{"formula": "V2Mn21C6", "sg": "P1", "xc": "ML-r2SCAN", "spin polarization of the current [%]": -3}
{"formula": "tetragonal IrSi₃Bi", "sg": "P4₂/mnm", "xc": "ML-r²SCAN+rVV10", "C33 [GPa]": 193}
{"formula": "CdAu2F8", "sg": "R3", "xc": "ML-r2SCAN", "energy separation between the two highest valence bands [eV]": 0.004}
{"formula": "monoclinic Mg₃Ti₂Al₄O₁₃", "sg": "C2/c", "xc": "ML-r2SCAN", "E_bind of the hole polaron [meV]": 479}
{"formula": "KLiGa2Te4", "sg": "P4/mcc", "xc": "ML-r2SCAN", "volume [Å3/atom]": 31.1}
{"formula": "orthorhombic Mg₈Rh₂Al₃", "sg": "Cmmm", "xc": "ML-r2SCAN", "solar absorptivity of the opaque material [%]": 29.8}
{"formula": "tetragonal Sr₄SbAsO", "sg": "I4mm", "case": "N_Sb, at the allowed chemical potentials that minimize its formation energy", "xc": "ML-r²SCAN+rVV10 with HSE06 band edges", "remark": "further charges may be stable", "formation energy in the 0 charge state with the Fermi level at the valence band maximum [eV]": 1.86}
{"formula": "Ce7Bi4SeO8", "sg": "R3", "xc": "ML-r2SCAN", "unscreened free-carrier plasma energy ħω_p [eV]": 1.30}
{"formula": "monoclinic Ba₄OsO", "sg": "C2/c", "xc": "ML-r2SCAN", "C44 [GPa]": 8.3}
{"formula": "monoclinic SrMg₃ZrN₄", "sg": "Cm", "xc": "ML-r2SCAN", "C66 [GPa]": 64.7}
{"formula": "CuSrPtO3", "sg": "C2/m", "xc": "ML-r2SCAN", "Debye temperature θ_D [K]": 357}
{"formula": "rhombohedral Na₂LiNpCl₆", "sg": "R3", "xc": "ML-r²SCAN+rVV10 shifted to the HSE06 gap", "real part of the refractive index at 589 nm with the electric field perpendicular to c": 1.68}
{"formula": "rhombohedral Sr₆Ca₄Ge₁₅O₄₀", "sg": "R3̄m", "xc": "ML-r2SCAN", "electron effective mass in the ab plane [m_e]": 0.38}
{"formula": "rhombohedral Ti₃TeS₈", "sg": "R3̄m", "xc": "ML-r²SCAN+rVV10", "Pugh's ratio B/G": 1.73}
{"formula": "orthorhombic dicalcium stannide", "case": "H_Sn, at the allowed chemical potentials that minimize its formation energy", "xc": "ML-r²SCAN with HSE06 band edges", "remark": "further charges may be stable", "formation energy in the +1 charge state with the Fermi level at the valence band maximum [eV]": 1.05}
{"formula": "tetragonal Y₅AgTe₈", "sg": "I4̄", "xc": "ML-r²SCAN+rVV10", "in-plane (ab) hole effective mass [m_e]": 0.49}
{"formula": "orthorhombic Ti₃VAg₁₂", "sg": "Pca2₁", "xc": "ML-r2SCAN", "spin polarisation P(E_F) [%]": 10}
{"formula": "monoclinic Sc₆W₃NiSe₂", "sg": "C2/m", "xc": "ML-r2SCAN", "Im ε_inter at ħω = 0.75 eV": 33.5}
{"formula": "In2MgPtO6", "sg": "R-3", "xc": "ML-r2SCAN", "vibrational Helmholtz free energy at 600 K [meV atom⁻¹]": -42}
{"formula": "monoclinic C₇H₃BO₄Pb", "sg": "P2₁/c", "xc": "ML-r²SCAN+rVV10 shifted to the HSE06 gap", "E_onset (direct absorption, α = 1/μm) [eV]": 4.07}
{"formula": "MgPd6Te2", "sg": "P-62m", "xc": "ML-r2SCAN", "optical absorption per unit volume of a small spherical particle in water between 400 and 700 nm [μm²/μm³]": 17.7}
{"formula": "Ba4In2Te2S5", "sg": "P4/mbm", "xc": "ML-r²SCAN+rVV10 shifted to the HSE06 gap", "real part of the refractive index at 589 nm with the electric field perpendicular to c": 2.56}
{"formula": "monoclinic Mg₂IrGa₂", "sg": "C2/m", "xc": "ML-r2SCAN", "Im ε_inter at ħω = 1.5 eV": 22.3}
{"formula": "orthorhombic La₄NiGe₃", "sg": "Pmm2", "xc": "ML-r2SCAN", "transverse elastic wave velocity v_t [km/s]": 1.97}